# Properties predicted by machine learning

Within ML-r²SCAN+rVV10, double-layer TaCo2Se3 (remark: this method failed a lab check) is found to have a work of separation W_sep of 0.328 J/m².
Within ML-r2SCAN, Cs2Rb4Be2O5 in C2/m is found to have an electron band mass of 0.45 m₀.
amorphous Al60Y16Hf14Ta10 oxide was studied in ML-r²SCAN with HSE06's shift (remark: a learned potential made the glass; this method failed a lab check), where its predicted Tauc bandgap Eg equals 5.32 eV.
Within ML-r2SCAN, Sc5CuP3H3O14 in P-3 (remark: without LO-TO splitting) is found to have a highest phonon wavenumber at q = 0 (without LO–TO splitting) of 2431 cm-1.
The (101) face of Co4Ni7Zn in P4/mmm was studied in ML-r²SCAN+rVV10, where its specific surface energy equals 2.67 J/m².
Fm-3m LiF(100) on I23 Bi12SiO20(100) was studied in ML-r²SCAN+rVV10 (remark: this method failed a lab check), where its W_sep equals 0.43 J/m².
Sr8Cu8Sb16Pd7Au in P4/nmm was studied in ML-r2SCAN, where its plasma energy equals 3.71 eV.
TlZnSn2PbI9 in P-1 was studied in ML-HSE06, where its predicted bandgap energy equals 2.79 eV.
LaSi6 in Cmcm was studied in ML-r2SCAN, where its bulk resistivity at room temperature equals 25.9 micro-ohm cm.
Within ML-r2SCAN, crystalline Ta3Be on amorphous ZrO2 with 4.5 O/nm² between them (remark: a learned potential made the glass) is found to have an unrelaxed W_sep of 3.54 J/m².
The (0001) surface of BiO(HCO3) in R-3 was studied in ML-r²SCAN+rVV10, where its ionisation energy equals 6.22 eV.
LaZn2CdGa in P3m1 was studied in ML-r2SCAN, where its plasma energy equals 4.38 eV.